{"formula": "Na(110)/La2SiO5(−101)", "xc": "ML-r2SCAN+rVV10", "remark": "this method failed a lab check", "separation work [J/m^2]": 0.54}
{"formula": "Cr(110)/CaF2(110)", "xc": "ML-r2SCAN+rVV10", "remark": "this method failed a lab check", "separation work [J/m^2]": 0.72}